A fitted model's guesses (not calculations):

## yttrium silver uranium oxide YAgU₂O₈ (P2/c, monoclinic)
ML-r²SCAN+SOC results
conduction-band spin splitting: 0.0 meV

## KNa8Ga3As6 (Pnma)
ML-r²SCAN+SOC results
conduction-band spin splitting: 0.0 meV

## lithium beryllium chloride Li₂BeCl₄ (Pnma, orthorhombic)
ML-r²SCAN+SOC results
conduction-band spin splitting: 0.0 meV

## rubidium gold sulfide Rb₃AuS₂ (R3̄c, rhombohedral)
ML-r²SCAN+SOC results
conduction-band spin splitting: 0.0 meV